Estimated by a model fitted to DFT

Compound	System	Functional	Result
low quartz (SiO2)	substitutional Al on the Si sublattice next to interstitial N	estimated HSE06	binding energy (positive if they attract) (between neutral defects) 3.07 eV
4H-SiC	nearest-neighbor pair of interstitial F and Ca substituting for C	ML-predicted HSE06	neutral-state association energy 3.18 eV